Estimated by a model fitted to DFT

We ran estimated HSE06 on Ni<sub>i</sub> migration in 3C-SiC (doubly positive) and found that its migration barrier is 2.9 eV.